Surrogate-model predictions

Crystal, Symmetry, System, Functional, Remark, Result
monoclinic HfO2, P21/c, nearest-neighbor pair of an Y_Hf substitution and potassium on the hafnium site, estimated HSE06, -, fixed-charge binding energy for K_Hf(+1) + Y_Hf(-1) → K_Hf–Y_Hf(0) 0.46 eV
bulk hexagonal BN, -, Re substituting for B beside a Ga_B substitution, ML-HSE06, shallow levels aren't counted, transition level above valence band (0/-1) 4.45 eV
ZB GaAs, -, nearest-neighbor pair of a Cu_i interstitial and selenium on the arsenic site, ML-estimated HSE06, -, fixed-charge binding energy for Se_As(+1) + Cu_i(-1) → Se_As–Cu_i(0) 0.58 eV
Si2N2O, Cmc21, "Cl hopping via vacancies, orthorhombic, on N's site, paired with a vacancy of N, charge +3", surrogate r2SCAN, -, energy barrier for diffusion (excluding formation) 4.41 eV
baddeleyite (ZrO2), -, Zn_Zr-N_i complex, surrogate HSE06, shallow levels aren't counted, thermodynamic 0/-1 level above the valence band 2.67 eV
tetragonal SrTiO3, I4/mcm, Sn on Sr's site next to interstitial Cl, surrogate HSE06, -, binding energy (attraction positive) for Sn_Sr(+2) + Cl_i(+1) → Sn_Sr–Cl_i(+3) 0.2 eV
α-Al2O3, -, V_Al defect and the O_Al substitutional defect on neighbouring sites, ML-estimated HSE06, -, binding energy of the complex formed via O_Al(-1) + v_Al(-3) → O_Al–v_Al(-4) -0.32 eV
alpha-quartz GeO2, P3121, As on Ge's site next to La on Ge's site, surrogate HSE06, shallow levels aren't counted, +3/+2 level relative to the VBM 0.14 eV
Si, Fd-3m, "vacancy-mediated Cu diffusion, diamond-cubic, on Si's site, paired with a vacancy of Si, charge +1", surrogate r2SCAN, -, rate-limiting migration barrier 1.2 eV
zinc-blende ZnSe, -, interstitial S atoms in charge state -2, ML-predicted r2SCAN, -, migration energy 0.97 eV
wurtzite GaN, -, Zr-on-Ga substitution adjacent to the Mn_i defect, ML-HSE06, shallow levels aren't counted, transition level for +1/0 relative to the VBM 3.12 eV
bixbyite Y2O3, -, Mg on the Y sublattice and a single F atom replacing O side by side, ML-predicted HSE06, shallow levels aren't counted, transition level above valence band (0/-2) 5.45 eV
HfZrO4, Pc, "nearest-neighbor pair of Sr in place of one Zr atom and a P atom occupying a Hf site, an ordered alloy", ML-predicted HSE06, -, neutral complex dissociation energy 4.18 eV
A-La2O3, -, nearest-neighbor pair of substitutional Sn on the La sublattice and a P atom occupying an O site, ML-HSE06, -, fixed-charge binding energy (q = 0) 1.64 eV
β-Si3N4, -, "nearest-neighbor pair of an extra, interstitial C atom and Be on the Si site", surrogate HSE06, -, charge-conserving binding energy for Be_Si(-2) + C_i(0) → Be_Si–C_i(-2) 0.94 eV
zinc-blende InP, -, Mn interstitial beside substitutional Sc on the In sublattice, ML-estimated HSE06, -, binding energy evaluated at mid-gap 0.22 eV
zinc-blende CdTe, -, I_Te-V_Te pair, ML-estimated HSE06, -, neutral binding energy 0.25 eV
wurtzite ZnO, -, complex of substitutional Cl on the O sublattice and substitutional Nb on the Zn sublattice, estimated HSE06, -, binding energy for Cl_O(+1) + Nb_Zn(+3) → Cl_O–Nb_Zn(+4) -1.56 eV
wurtzite AlN, -, Be_Al-N_i complex, estimated HSE06, -, pair binding energy for a Fermi level at the conduction band's bottom -1.13 eV
InGaZnO4, P2/m, "Si substituting for Ga as a nearest neighbour of the In monovacancy, an ordered alloy", estimated HSE06, shallow levels aren't counted, thermodynamic +1/-1 level above the valence band 1.08 eV
low quartz (SiO2), -, one Li atom in place of a host Si atom directly beside the Mg-on-Si substitution, ML-estimated HSE06, -, neutral binding energy 3.93 eV
Ga2O3, C2/m, "W interstitial in charge state +3, β-phase", ML-estimated r2SCAN, -, rate-limiting migration barrier 1.39 eV
zinc-blende SiGe, F-43m, "complex of tungsten on the silicon site and an O_i interstitial, an ordered alloy", surrogate HSE06, -, binding energy (attraction positive) for W_Si(0) + O_i(0) → W_Si–O_i(0) 0.41 eV
tetragonal O4 Si1 Zr1, #141, "vanadium hopping between interstitial positions, zircon-type, q=0", surrogate r2SCAN, -, migration barrier 0.75 eV